Q: What does ML-r2SCAN+rVV10 give for the (001) surface of GeNb2Se4 in C2/m?
A: The WF is 4.74 eV.

Task: estimate the ML-r2SCAN result for a (110) slab of manganese platinum zinc antimonide MnPt2ZnSb2 in I-42d.
Answer: WF 4.65 eV

Q: What does ML-r2SCAN give for a (110) slab of Mg-Al-In-Ag compound Mg6Al2InAg3 in Fd-3m?
A: The WF is 3.92 eV.

Task: estimate the ML-r2SCAN+rVV10 result for a (01-12) slab of yttrium bismuth antimonide Y4BiSb3 in R-3m.
Answer: WF 4.17 eV